Properties predicted by machine learning for materials that may not exist.

Task: estimate the ML-DFT-r2SCAN result for PrCaSbO (P21).
Answer: hole mass 0.4 m_e

Q: What does ML-r2SCAN+rVV10 give for orthorhombic C$_{6}$H$_{8}$Br$_{2}$O$_{2}$S (Amm2)?
A: The hole mass is 5 m_e.

Task: estimate the ML-DFT-r2SCAN result for CoAu2O5 (C2).
Answer: hole mass 3.0 m_e

Q: What does ML-r2SCAN+rVV10 give for orthorhombic SrTb$_{2}$Se$_{4}$ (Pnma)?
A: The hole mass is 0.7 m_e.

Task: estimate the ML-DFT-r2SCAN result for tetragonal AgNa$_{2}$AsO$_{4}$ (I$\bar{4}$2m).
Answer: hole mass 3 m_e

Q: What does ML-r2SCAN+rVV10 give for tin aluminum bromide (SnAlBr₄) (P1̄)?
A: The hole mass is 2.0 m_e.

Q: What does ML-r2SCAN+rVV10 give for rhombohedral MgCdSSe (R3m)?
A: The hole mass is 0.9 m_e.

Q: What does ML-r2SCAN+rVV10 give for trigonal SrHf(BO$_{3}$)$_{2}$ (P$\bar{3}$1c)?
A: The hole mass is 2.3 m_e.